- Na3La2(AlO3)3 (Amm2): ML-DFT-r2SCAN (remark: without LO-TO splitting) highest-frequency Γ mode without LO–TO splitting 835 1/cm
- triclinic Zr2AlFe3O10 (P1): ML-DFT-r2SCAN (remark: without LO-TO splitting) highest-frequency Γ mode without LO–TO splitting 746 1/cm
- monoclinic PbLa2SrO6 (P21/c): ML-DFT-HSE06 (remark: without LO-TO splitting) highest-frequency Γ mode without LO–TO splitting 577 1/cm
- HSrAsO4 (P31c): ML-DFT-r2SCAN (remark: without LO-TO splitting) highest-frequency Γ mode without LO–TO splitting 3071 1/cm
- orthorhombic SrCo2O4 (Pmmn): ML-r2SCAN+U+rVV10 (remark: without LO-TO splitting) highest-frequency Γ mode without LO–TO splitting 660 1/cm
- monoclinic Mg3Ag5Ge2Te5S5 (P21/c): ML-DFT-r2SCAN (remark: without LO-TO splitting) highest-frequency Γ mode without LO–TO splitting 371 1/cm
- KInBr4 (Pnna): ML-r2SCAN+rVV10 (remark: without LO-TO splitting) highest-frequency Γ mode without LO–TO splitting 236 1/cm
- cubic LiTl2AlCl6 (Fm-3m): ML-DFT-r2SCAN (remark: without LO-TO splitting) highest-frequency Γ mode without LO–TO splitting 380 1/cm
- cubic La2ZnSe4 (Fd-3m): ML-r2SCAN+rVV10 (remark: without LO-TO splitting) highest-frequency Γ mode without LO–TO splitting 209 1/cm
- triclinic C12H19NOZn (P-1): ML-r2SCANh (remark: without LO-TO splitting) highest-frequency Γ mode without LO–TO splitting 3167 1/cm
- rhombohedral Pb2GaRuO6 (R-3m): ML-DFT-r2SCAN (remark: without LO-TO splitting) highest-frequency Γ mode without LO–TO splitting 717 1/cm
- tetragonal CdF2 (I41/amd): ML-DFT-r2SCAN (remark: without LO-TO splitting) highest-frequency Γ mode without LO–TO splitting 417 1/cm
- Ir2CuZn5 (I4/mmm): ML-DFT-r2SCAN (remark: without LO-TO splitting) highest-frequency Γ mode without LO–TO splitting 250 1/cm
- triclinic SrLi4TiS5 (P-1): ML-r2SCAN+rVV10 (remark: without LO-TO splitting) highest-frequency Γ mode without LO–TO splitting 482 1/cm
- Mg2ZnAlSi2As5Se (P1): ML-HSEsol (remark: without LO-TO splitting) highest-frequency Γ mode without LO–TO splitting 416 1/cm
- monoclinic KH2PO4 (P2/c): ML-DFT-r2SCAN (remark: without LO-TO splitting) highest-frequency Γ mode without LO–TO splitting 3014 1/cm
- triclinic Y(OH)3 (P1): ML-DFT-r2SCAN (remark: without LO-TO splitting) highest-frequency Γ mode without LO–TO splitting 3775 1/cm
- hexagonal CrSe (P-6m2): ML-DFT-r2SCAN (remark: without LO-TO splitting) highest-frequency Γ mode without LO–TO splitting 233 1/cm
- orthorhombic PrMn2O5 (Pbam): ML-r2SCAN+U (remark: without LO-TO splitting) highest-frequency Γ mode without LO–TO splitting 692 1/cm
- Mg2CdF6 (P42/mnm): ML-r2SCAN+U (remark: without LO-TO splitting) highest-frequency Γ mode without LO–TO splitting 548 1/cm
- monoclinic CsNaSrO2 (C2/c): ML-DFT-r2SCAN (remark: without LO-TO splitting) highest-frequency Γ mode without LO–TO splitting 437 1/cm
- tetragonal Tl2MnFeO6 (P4mm): ML-r2SCAN+U (remark: without LO-TO splitting) highest-frequency Γ mode without LO–TO splitting 689 1/cm
- tetragonal Sr3Al2O6 (I4/mmm): ML-PBE0 (remark: without LO-TO splitting) highest-frequency Γ mode without LO–TO splitting 721 1/cm
- monoclinic CuSbH6CN2O2 (P21/c): ML-DFT-r2SCAN (remark: without LO-TO splitting) highest-frequency Γ mode without LO–TO splitting 3768 1/cm